* (001)-oriented BaBi$_{2}$In$_{5}$La$_{5}$ surface (C2): ML-r2SCAN meta-GGA r2SCAN-calculated carbon adsorption energy ΔE_C 2.8 eV